Neural-network predictions for real and hypothetical materials:

Crystal & Symmetry & Case & Theory & Remark & Result \\
\hline
tetragonal LuIn6 intermetallic & P4/nbm & - & ML-r²SCAN & - & optical absorption per unit volume of a small spherical particle in water between 700 and 1350 nm 2.42 μm²/μm³ \\
cubic barium monoselenide (BaSe) & Fm-3m & substitutional N on the Se site, in the growth that favours it most & ML-r2SCAN+rVV10 with HSE06 band edges & further charges may be stable & formation energy (charge +2, Fermi level at VBM) 0.37 eV \\
MnIn3TeSe4 & C2/m & - & ML-r2SCAN+rVV10 & - & wavelength of the dip in reflectivity 619 nm \\
BaMgAsH & P4/nmm & - & ML-r²SCAN & - & VB1–VB2 splitting 0.005 eV \\